Estimated by a model fitted to DFT

Crystal  System  Method  Result
3C-SiC  N_Si bound to a nearest-neighbour Si vacancy [-2]  estimated r2SCAN  rate-limiting migration barrier 5.4 eV
polar orthorhombic HfO2  single H interstitial in the first coordination shell of an interstitial Li atom  ML-HSE06  binding energy (positive if they attract) (H_i(-1) + Li_i(-1) → H_i–Li_i(-2)) 0.36 eV